ML-DFT-HSE06 predicts that ordered Cr4Si0.5Ge0.5Se8 in Cmc21 has a predicted E_g of 0.44 eV.
ML-DFT-HSE06 predicts that KNaS2O7 in P-1 has a predicted E_g of 7.51 eV.
ML-GW (G0W0 from r²SCAN) predicts that Fr3KCu4O4 in C2/m has a predicted E_g of 2.62 eV.
ML-DFT-HSE06 predicts that C5H4N2O5Pb in P21/c has a predicted E_g of 4.00 eV.
ML-DFT-HSE06 predicts that PdRu4In in C2/m has a predicted E_g of 0.00 eV.
ML-HSE06 with spin-orbit coupling predicts that Ti2B2RuRh5 in P-3m1 has a predicted E_g of 0.00 eV.
ML-DFT-HSE06 gives CrGa2MoAu2O12 in Amm2 a predicted E_g of 2.30 eV.
ML-DFT-HSE06 predicts that Er5Ag5Te4Se6 in P63/mmc (remark: 4f levels left out) has a predicted E_g of 1.58 eV.
ML-DFT-HSE06 gives TmMoO4F in P21/c (remark: 4f levels left out) a predicted E_g of 5.26 eV.
ML-DFT-HSE06 predicts that Nb3Te2I6O7 in P-1 has a predicted E_g of 0.70 eV.
ML-DFT-HSE06 predicts that Sc8CoCu7Se24 in R-3 has a predicted E_g of 0.00 eV.
ML-G0W0 with spin-orbit coupling gives Tl2CaSiO4 in C2221 a predicted E_g of 3.60 eV.
ML-DFT-HSE06 predicts that Rb2GaAlH6 in Fm-3m has a predicted E_g of 2.77 eV.
ML-DFT-HSE06 predicts that HfVO2(TeO4)·H2O in P21/c has a predicted E_g of 3.69 eV.
ML-DFT-HSE06 predicts that Na2MgHf3Se8 in R-3m has a predicted E_g of 1.86 eV.
ML-DFT-HSE06 gives HgPb2PaS5 in C2 a predicted E_g of 1.54 eV.
ML-DFT-HSE06 gives Tb2AlSe in Cmcm (remark: 4f levels left out) a predicted E_g of 0.00 eV.
ML-DFT-HSE06 predicts that ordered Rb0.5Na0.5NbCl6 in P-3 has a predicted E_g of 3.47 eV.
ML-DFT-HSE06 predicts that Ta3PSe3 in P63/m has a predicted E_g of 0.00 eV.
ML-DFT-HSE06 gives Ba2TiSe5 in P21/c a predicted E_g of 2.10 eV.
ML-DFT-HSE06 gives Li3In2Ni2AgF16 in P2/m a predicted E_g of 1.87 eV.
ML-DFT-HSE06 predicts that K3NiNp2O9 in P3m1 has a predicted E_g of 2.58 eV.
ML-DFT-HSE06 gives Ca7Pb2B2N4 in P4/nmm a predicted E_g of 0.00 eV.
ML-G0W0 with spin-orbit coupling predicts that TlHgSe in P21/c has a predicted E_g of 1.04 eV.